Crystal  Space group  Case  Method  VBM depth below vacuum [eV]
ordered Ga0.5Al0.5Te  Cm  (110)-oriented surface, from the bulk band edges  ML-r2SCAN+rVV10  5.0